{"formula": "C4 Cs1 O4 P1 Sb1 U1", "sg": "No. 12", "xc": "ML-r²SCAN", "compression modulus [GPa]": 20.9}
{"formula": "Pd4Au4In", "sg": "C2/m", "xc": "ML-r²SCAN", "compression modulus [GPa]": 159}
{"formula": "B2 Fe3 Ir3 Se1", "sg": "No. 189", "xc": "ML-GGA-PBEsol", "compression modulus [GPa]": 239}
{"formula": "B1 Cl6 Sc4", "sg": "No. 55", "xc": "ML-r²SCAN", "compression modulus [GPa]": 30.7}